Rough figures, taken from calculations and perturbed at random.

System: interstitial La (Laᵢ) diffusion in bixbyite Sc₂O₃ (+3 charge state); functional: approximate r2SCAN; migration barrier in all three dimensions: 2.90 eV.
[approximate r2SCAN (VASP, relaxed)] The segregation energy relative to the bulk for Sb for Si in plane 4 (site 1, with 4 Si as neighbours) at a contact of amorphous Ti0.50Si0.50 on Si, sample 11 is 0.0 eV.
This section concerns Ge_Al-V_Al in α-Al₂O₃ (remark: Ge_Al–v_Al(-4) may not be converged; Ge_Al–v_Al can rearrange into a lower defect), whose metastable (3-/4-) transition level above the valence band in approximate r2SCAN is about 5.61 eV.
Our approximate r2SCAN estimate of the interface segregation energy with respect to a bulk-like site in Si₀.₅Ge₀.₅ for Te in place of Ge or Si at the interface of Si0.5Ge0.5 on Si(111) (1.95×10¹⁴ per cm²) (remark: the alloy is an ordered stand-in) is -0.1 eV.
This section concerns GaP0.0625Sb0.9375/InAs on GaSb(001), whose VBO (GaP₀.₀₆₂₅Sb₀.₉₃₇₅ relative to InAs) in approximate HSE06 with spin–orbit coupling is 0.48 eV.
The predicted interface segregation energy with respect to a bulk-like site in AlAs for Al- or Ga-site Sc at the AlAs-on-GaAs(001) interface (0.78 x 10^14 cm^-2), using approximate r2SCAN, is 0.02 eV.
At the approximate r2SCAN+rVV10 with HSE06 band edges level, the VBO (ZrS₂ relative to MoS₂) for 1L-MoS₂/1L-ZrS₂ (remark: this method failed a lab check: barrier for holes) is -0.88 eV.
At the approximate HSE06 level, the VBO (Si₀.₅Ge₀.₅ relative to Ge) for the interface between the Si₀.₅Ge₀.₅ film and the Ge(001) substrate (remark: the alloy is an ordered stand-in) is -0.23 eV.
Applied to the InSe (0001) [P6₃/mmc]/orthorhombic SrV₂O₆ (001) heterojunction, approximate r2SCAN+rVV10 with HSE06 band edges gives the VBO (InSe relative to SrV₂O₆) as 2.4 eV.
The approximate HSE06 number for the complex binding energy (neutral defects, energy cost of separating the pair) of F_O-Y_Sn in α-SnO (#129) (remark: F_O–Y_Sn(0) has rearranged away from the named sites) is 0.87 eV.
The predicted partition energy in Al₀.₅Ga₀.₅As relative to GaAs for O substituting for As at the Al₀.₅Ga₀.₅As/GaAs(001) heterointerface (1.56 x 10^14 cm^-2), using approximate HSE06, is -1.2 eV.
For La on Hf's site next to N on O's site in HfSiO4 (I41/amd), the complex binding energy ((La_Hf–N_O)²⁻ from La_Hf¹⁻ + N_O¹⁻, energy cost of separating the pair) expected from approximate r2SCAN is -0.7 eV.
Next is Ti migration by the interstitial mechanism in HfO2 (Pca21, polar orthorhombic, charge +4), where approximate r2SCAN puts the migration barrier Em in the [0 0 1] direction at 2.3 eV.
